Estimated by a model fitted to DFT

Q: What does ML-r²SCAN+rVV10 give for the CaAgP (0001) [P-62m]/KPrS2 (0001) [R-3m] interface?
A: The W_sep is 0.8 J m⁻².

Task: estimate the ML-r²SCAN+rVV10 result for the Au (001)/TaSi2 (10−11) interface (remark: this method has passed no lab check, and failed one on pairs that react).
Answer: W_sep 2.86 J m⁻²

Task: estimate the ML-r²SCAN+rVV10 result for Pbcn W2C(101) on Pm-3n V3Sb(111).
Answer: W_sep 5.36 J m⁻²

Q: What does ML-r²SCAN+rVV10 give for the Ti5Te4 (110) [I4/m]/LaN (100) [Fm-3m] interface (remark: this method failed a lab check: work of separation)?
A: The W_sep is 1.02 J m⁻².